Machine-learning estimates, not calculations

Calculations on Ba on the Al site next to Mg replacing an Al atom in wurtzite AlN [P63mc] with ML-HSE06 yield a binding energy of the pair in charge state 0 of 0.82 eV.